{"formula": "RaSr5O6", "sg": "C2/m", "case": "La on Ra's site", "xc": "ML-HSE06", "remark": "further charges may be stable", "(+1/0) thermodynamic transition level above the valence band edge [eV]": 4.35}
{"formula": "LiSnMoF6", "sg": "P-31c", "xc": "ML-HSE06", "predicted band-gap energy [eV]": 4.05}
{"formula": "RuSiO6", "sg": "Imm2", "xc": "ML-r2SCAN", "directionally averaged lattice thermal conductivity κ_l at 300 K for a monoisotopic composition (Peierls–Boltzmann equation, r2SCAN) [W/m·K]": 3.19}
{"formula": "BaZr0.25Ti0.75O3/AgTaO3 on BaHf0.75Ti0.25O3(001)", "xc": "an ML model of a dielectric-dependent hybrid+SOC", "remark": "this method failed a lab check", "VBO (BaZr0.25Ti0.75O3 − AgTaO3) [eV]": -0.38}
{"formula": "a-Ge39Ga19As5S37", "xc": "ML-HSE06", "remark": "a learned potential made the glass", "predicted band gap excluding tail states [eV]": 1.90}
{"formula": "Li4Y3Hf2US12", "sg": "C2/c", "xc": "ML-r2SCAN", "predicted band-gap energy [eV]": 0.13}
{"formula": "AgIn3Sb2Te2", "sg": "P-4m2", "xc": "ML-HSE06", "formation energy per atom [eV/atom]": -0.32}
{"formula": "Pb(111) on Ru-ended RuSi(111) (caesium chloride structure)", "xc": "ML-r2SCAN+rVV10", "remark": "this method failed a lab check", "work of separation [J/m2]": 1.70}
{"formula": "a-Al0.53Hf0.47O0.779N0.637", "xc": "ML-r2SCAN+rVV10", "remark": "a learned potential made the glass", "energy of formation [eV/atom]": -2.54}
{"formula": "W", "sg": "Pm-3n", "case": "dilute Zr solute", "xc": "ML-r2SCAN", "dissolution energy from the elemental solute [eV]": 0.54}
{"formula": "Ga2Ge7", "sg": "I4/mcm", "xc": "ML-r2SCAN", "G-modulus [GPa]": 44.0}
{"formula": "(210) BaCa2Mg surface", "sg": "P4mm", "xc": "ML-r2SCAN", "WF [eV]": 2.68}
{"formula": "(10-1) ScAs2O6 surface", "sg": "C2/m", "xc": "an ML model of the study of adsorption in HSE06 (starting from r2SCAN's structures)", "HSE06 ΔE_ads(O) [eV]": 3.09}
{"formula": "Ru(Y) alloy at 800 K", "xc": "ML-r2SCAN", "free energy of solute segregation to grain boundaries [eV]": -1.09}
{"formula": "MgHfO3", "sg": "Pm-3m", "case": "Mg and Hf on each other's sites, charge: 0", "xc": "ML-r2SCAN", "total energy change on exchanging the positions of two nearby atoms [eV]": 0.84}
{"formula": "amorphous 65.5HfO2–14.9Y2O3–19.5ZrO2 (mol%)", "xc": "ML-r2SCAN+rVV10", "remark": "a learned potential made the glass", "ρ [g/cm³]": 7.74}
{"formula": "Cs3MnH5", "sg": "I4/mcm", "xc": "ML-r2SCAN", "high-frequency relative permittivity": 3.08}
{"formula": "interface of InSb0.125As0.875 with GaSb, coherently strained to (001)-oriented InP", "xc": "ML-HSE06+SOC", "remark": "this method failed a lab check", "CBO (GaSb − InAs0.875Sb0.125) [eV]": 1.03}
{"formula": "(310) La4YAs5 surface", "sg": "I4/m", "xc": "ML-r2SCAN+rVV10", "specific surface energy [J/m2]": 0.80}
{"formula": "Ti5CuSn3", "sg": "P63/mcm", "xc": "ML-r2SCAN+rVV10", "formation energy per atom [eV/atom]": -0.41}
{"formula": "trigonal MgAl2C2 (10-11)/cubic RbF (100) stack", "xc": "ML-r2SCAN+rVV10", "remark": "this method failed a lab check", "work of separation [J/m2]": 0.54}
{"formula": "(110) La27GeRh17 surface", "sg": "P1", "xc": "ML-r2SCAN", "specific surface energy [J/m2]": 0.81}
{"formula": "amorphous Ga91Si9 oxide", "xc": "ML-r2SCAN", "remark": "a learned potential made the glass", "ε(0)": 10.4}
{"formula": "Zr on CdSe(10-10)", "xc": "ML-r2SCAN", "interfacial energy [J/m2]": -0.98}
{"formula": "(101) MgAgCu surface", "sg": "Pnma", "xc": "ML-RPBE", "RPBE adsorption energy of CO [eV]": -0.44}
{"formula": "Ba2MnHfSe5", "sg": "Cmc21", "case": "missing hafnium atom", "xc": "ML-DD-RSH-CAM", "remark": "further charges may be stable", "(0/-1) thermodynamic transition level above the valence band edge [eV]": 0.87}
{"formula": "SrCa3O4", "sg": "Pm-3m", "case": "copper interstitial", "xc": "an ML model of the study of a defect (r2SCAN, against HSE06's band edges, with one trapped carrier's self-interaction removed)", "remark": "further charges may be stable", "defect formation energy at mid-gap under the most favorable growth conditions [eV]": 4.08}
{"formula": "(0001) SbAs3 surface", "sg": "R-3m", "xc": "an ML model of the study of adsorption in HSE06 (starting from r2SCAN+rVV10's structures)", "HSE06 ΔE_ads(H) [eV]": 0.64}
{"formula": "GaSe", "sg": "P63/mmc", "case": "nitrogen substitutional on selenium, in the growth environment that most promotes this defect", "xc": "ML-r2SCAN+rVV10 with HSE06 band edges", "remark": "further charges may be stable", "formation energy (E_F = E_g/2) [eV]": 1.47}
{"formula": "Ca2Pd2Ga3", "sg": "C2/m", "case": "vacancy-mediated calcium self-diffusion, path: the easiest", "xc": "ML-r2SCAN on a learned potential's paths", "diffusion energy barrier [eV]": 0.71}
{"formula": "trigonal Ag2F (10-10)/monoclinic Al2O3 (100) Schottky contact", "xc": "ML-r2SCAN+rVV10 with HSE06 band edges", "remark": "this method failed a lab check", "E_c − E_F at the interface [eV]": 3.71}
{"formula": "cubic ErAs (100)/monoclinic Nb2O5 (100) stack", "xc": "ML-r2SCAN+rVV10", "remark": "this method failed a lab check", "work of separation [J/m2]": 0.96}